Read every value below as a machine-learned estimate of what the stated method would give, not as a calculation or measurement. Some random noise has been added.

The predicted interfacial work of separation for a film of In(101) on TiSi-terminated Ti5Si3(0001) with fluorine at a coverage of 1/4 ML at the interface (remark: not checked against measurements), using ML-DFT-r2SCAN, is 0.91 J m⁻².
We consider Ir(111) bonded to baddeleyite-type ZrO2(-111) with 13.5 boron atoms per square nanometre in between (remark: this method failed a lab check: a work of adhesion's change between two substrates), for which the ML-r2SCAN+rVV10 relaxed work of separation (cost per unit area of detaching the film, with the impurity on the more favourable face) is 2.17 J m⁻².
As for In(101) on RuSi(110) with a sheet density of 1.1e15 carbon atoms per cm² trapped beneath the film (remark: this method has passed no lab check, and failed one on pairs that react), the work of separation with ML-r2SCAN+rVV10 comes out at about 1.3 J m⁻².
Result for Sc(0001) bonded to TiSi-terminated Ti5Si3(0001) with 3.5e14 fluorine atoms per square centimetre in between (remark: this method has passed no lab check, and failed one on pairs that react), ML-r2SCAN+rVV10 level, relaxed work of separation (cost per unit area of detaching the film, with the impurity on the more favourable face): 2.4 J m⁻².
We report the ML-r2SCAN+rVV10 relaxed work of separation (cost per unit area of detaching the film, with the impurity on the more favourable face) for the Bi(0001)/W-terminated W2B(001) interface with 7.3 atoms/nm² of oxygen (remark: this method has passed no lab check, and failed one on pairs that react) as 0.9 J m⁻².
The table lists the ML-r2SCAN+rVV10 work of separation (relaxed separated slabs minus the joined interface, per unit area, with the impurity on its preferred side) for the Cr(110)-on-TiN(110) interface carrying carbon at 9.2 atoms per nm² (remark: this method has passed no lab check, and failed one on pairs that react) as 3.0 J m⁻².
We consider Ni(001)/TiO2-terminated SrTiO3(001) with 11.9 atoms of carbon per square nanometre between film and substrate (remark: this method failed a lab check: a work of adhesion's change between two substrates), for which the ML-r2SCAN+rVV10 separation energy per unit area (after relaxation, impurity kept on the side that minimizes the energy) is about 1.1 J m⁻².
For a system consisting of Pt(111) bonded to B-terminated ReB2(0001) with hydrogen at a coverage of 3/4 ML in between (remark: this method has passed no lab check, and failed one on pairs that react), the ML-r2SCAN+rVV10 relaxed adhesion energy (work per area to split the interface, minimized over which surface keeps the impurity) is 2.45 J m⁻².
According to ML-DFT-r2SCAN, the relaxed work of adhesion for Ag(001) on TiN(001) with 12.4 atoms of chlorine per square nanometre between them (remark: not checked against measurements) equals 1.2 J m⁻².
If ML-r2SCAN+rVV10 is used for the Pd(111)/MoB2(10-14) interface with 2.9e14 zirconium atoms per square centimetre (remark: this method has passed no lab check, and failed one on pairs that react), the resulting separation energy per unit area (after relaxation, impurity kept on the side that minimizes the energy) is about 3.56 J m⁻².
Q: What is the ML-DFT-r2SCAN work of separation for a layer of Mo(110) on a substrate of rock salt-type TaN(001) with a sheet density of 1.1e15 oxygen atoms per cm² sandwiched between them (remark: not checked against measurements)? A: 1.7 J m⁻².
